Rough figures, taken from calculations and perturbed at random.

If you need the (0 0 1) in-plane migration barrier for H interstitial migration in anatase TiO2 (1+ charge state), approximate r²SCAN gives about 0.34 eV.
According to approximate HSE, the E_m (3D) for La interstitial migration in garnet Y3Al5O12 (3+ charge state) (remark: r2SCAN's barrier changed by -0.34 eV from the smaller supercell to the larger, so it may not be converged in the cell's size; In r2SCAN a form with the displaced host atom further from the guest, or the host further rearranged, lies up to 0.4 eV below the lowest compact form) equals about 1.92 eV.
In the case of Zn interstitial migration in corundum Al2O3 (2+ charge state), the E_m (3D) from approximate HSE is 2.3 eV.
Our approximate HSE estimate of the E_m (3D) for vacancy-assisted diffusion of substitutional Se on As sites in zinc-blende GaAs (2+ charge state) (remark: The guest and the vacancy have formal charges of one sign, so they may repel, and be kept together only by the definition) is about 2.54 eV.
